Compound; Method; Remark; Threshold voltage shift ΔVth [V]
amorphous SiO2/HfO2 with an oxide layer of 75% Ce and 25% In; ML-r2SCAN; "a learned potential made the glass; this method failed a lab check; the HfO2 is largely crystalline"; -0.422
(Ce,Ga)Ox-inserted amorphous SiO₂/HfO₂ (inserted cations: 75% Ce, 25% Ga); ML-r2SCAN; "a learned potential made the glass; this method failed a lab check; the HfO2 is largely crystalline"; -0.407